Machine-learning estimates, not calculations

Task: estimate the ML-predicted HSE06 result for a complex of an As_Si substitution and interstitial K in α-quartz SiO2.
Answer: binding energy for E_F pinned at the conduction band's bottom 0.68 eV

Q: What does ML-HSE06 give for Nb on Ga's site next to interstitial Fe in zinc-blende GaSb?
A: The binding energy (attraction positive) for Nb_Ga(0) + Fe_i(+1) → Nb_Ga–Fe_i(+1) is 0.18 eV.

Task: estimate the ML-estimated HSE06 result for C in place of one Si atom beside Ba on the Si site in beta-Si3N4 (space group P63/m).
Answer: binding energy evaluated at mid-gap 1.65 eV

Task: estimate the estimated HSE06 result for Al occupying one Sc site immediately neighbouring Fe on the Sc sublattice in bixbyite Sc2O3.
Answer: binding energy (positive if they attract) (Al_Sc(0) + Fe_Sc(0) → Al_Sc–Fe_Sc(0)) 0.11 eV

Task: estimate the estimated HSE06 result for a nearest-neighbor pair of interstitial oxygen and an extra, interstitial copper atom in alpha-Ge.
Answer: complex binding energy for total charge +1 0.25 eV

Q: What does estimated HSE06 give for a nearest-neighbor pair of substitutional F on the C sublattice and Al replacing a Si atom in 4H-SiC?
A: The defect-pair binding energy for Al_Si(-1) + F_C(+3) → Al_Si–F_C(+2) is 2.29 eV.

Q: What does surrogate HSE06 give for the first-neighbour pair formed by the Ba-on-C substitution and Pt at a site normally held by C in diamond?
A: The Fermi-level-dependent binding energy at mid-gap is 5.38 eV.

Q: What does ML-HSE06 give for Li substituting for Al paired with the Sn_Al substitutional defect at nearest-neighbour distance in α-Al2O3?
A: The binding energy of the neutral pair is 5.56 eV.